Properties predicted by machine learning for real and hypothetical materials:

With ML-r²SCAN, we obtain for Sc₂HfB₆ in P6/mmm, no. 191 a formation energy of -0.96 eV/atom.